# Approximate values from a learned model (not calculations)

| compound | symmetry | functional | remark | result |
|---|---|---|---|---|
| Th₃SO₆ | #75 | ML-r2SCAN+U | - | effective mass of electrons 1.8 m_e |
| P₂O₅-Li₂O glass (molar ratio 62:38) | - | ML-r2SCAN+rVV10 | a learned potential made the glass | density 2.6 g/cc |
| non-crystalline Fe₄₆B₃₀Cr₁₄Hf₁₀ | - | ML-r²SCAN | a learned potential made the glass | formation energy E_f 0.0 eV atom⁻¹ |
| single-layer WSi₂N₄/Co (0001) interface | - | ML-r2SCAN+rVV10 with HSE06 band edges | this method failed a lab check | electron injection barrier 1.0 eV |